A fitted model's guesses (not calculations):

ML-DFT (r2SCAN) run on AlIn6AgPdAu3 (Cmc21) finished: elastic shear modulus = 25.0 GPa
ML-DFT (r2SCAN) run on BaSi7P10 (P1) finished: effective mass of a hole (m*h) = 1.24 m0
ML-HSEsol run on LiCaBrCl4 (Pnma) finished: static k value = 11.1
ML-HSE06 with spin–orbit coupling run on InxGa1−xAs (x = 0.8125)/CdS1−xTex (x = 0.3125) heterojunction, strained to InAs (110) (remark: this method failed a lab check) finished: band offset VBM(In0.8125Ga0.1875As) − VBM(CdS0.6875Te0.3125) = 0.61 eV
ML-DFT (r2SCAN) run on SrNiGa2 (Cmcm) finished: elastic shear modulus = 33.5 GPa
ML-DFT (r2SCAN) run on AlGe2AsO8 (Cm) finished: mean κ_lat at 300 K with no phonon–isotope scattering (r2SCAN phonon BTE) = 25.9 W m-1 K-1
ML-hybrid DFT (HSE06) run on WMoS4 (Cmm2), Cl_{S} (remark: further charges may be stable) finished: ε(+1/0) − Ev = 0.97 eV
ML-DFT (r2SCAN) run on RaSi(PO4)2 (C2/m) finished: static k value = 8.2
ML-r²SCAN with HSE06 band edges run on Hf3SiO8 (I-42m), Nb_{Hf} (remark: further charges may be stable) finished: ε(+1/0) − Ev = 3.84 eV
ML-r²SCAN with HSE06 band edges run on Cu2CdGeSe2S2 (C2), P on Se's site, in the growth that favours it most (remark: further charges may be stable) finished: E_form (EF at midgap) = 1.07 eV
ML-r²SCAN+rVV10 run on Rh2Ga3 (P-3m1), (01-11) surface finished: vacuum work function = 4.56 eV
ML-r²SCAN+U and HSE06 run on YMnF5 (C2/c) finished: high-frequency dielectric constant = 2.11
ML-DFT (r2SCAN) run on Mn2AuAlS4 (I-42m) (remark: without LO-TO splitting) finished: highest-frequency Γ mode without LO–TO splitting = 417 cm⁻¹
ML-r²SCAN+U run on weberite Na2CuGaF7 finished: predicted bandgap energy = 2.91 eV
ML-DFT (r2SCAN) run on Ba2LuRuO6 (C2/c) finished: predicted bandgap energy = 1.05 eV
ML-RPBE run on Y3DyN8 (110) (P4/mmm) finished: E_ads(N) from RPBE = 0.87 eV
ML-DFT (r2SCAN) run on La5Ni4 (C2/m) finished: ωp = 2.69 eV
ML-r²SCAN with HSE06 band edges run on Cu2VAlO4 (P-3m1), vanadium on the Al site, growth conditions giving the lowest defect formation energy (remark: further charges may be stable) finished: E_form (EF at midgap) = 0.38 eV
ML-HSE06 with spin–orbit coupling run on HgxZn1−xS (x = 0.5625)/MgS heterojunction, strained to Si (001) (remark: this method failed a lab check) finished: band offset VBM(Hg0.5625Zn0.4375S) − VBM(MgS) = 1.32 eV
ML-QSGW run on Li3TbBe3N4 (Cm) (remark: 4f levels left out) finished: predicted bandgap energy = 4.36 eV
ML-DFT (r2SCAN) run on non-crystalline Si32Ta68 (remark: a learned potential made the glass) finished: formation energy E_f = -0.27 eV per atom
ML-DFT (r2SCAN) run on LaGdO2Cl2 (P4mm) finished: effective mass of a hole (m*h) = 2.44 m0
ML-hybrid DFT (HSE06) run on CdZn4Se5 (R3m), Nd on Cd's site (remark: further charges may be stable; 4f levels left out) finished: ε(+1/0) − Ev = 1.94 eV
ML-DFT (r2SCAN) run on Au alloyed with Ba (T = 850 K) finished: ΔG_seg (bulk → GB) = -1.58 eV